ML-r2SCAN+rVV10 gives amorphous 63SiO2·27BaO·10TeO2 (remark: a learned potential made the glass) a material density of 3.70 g/cm3.
ML-r2SCAN+rVV10 predicts that amorphous 67TiO2·16ZrO2·11SiO2·6WO3 (remark: a learned potential made the glass) has a material density of 4.23 g/cm3.